Machine-learning estimates, not calculations

We ran estimated hybrid DFT (HSE06) on the F_C–Sn_Si pair in 3C-CSi and found that its Eb for (F_C–Sn_Si)^{•} from F_C^{•} + Sn_Si^{×} (> 0 is attractive) is 1.05 eV.
We ran ML-predicted hybrid DFT (HSE06) on the S_O–N_i pair in α-quartz O2Si and found that its Eb for neutral pair from neutral constituents (> 0 is attractive) is 0.66 eV.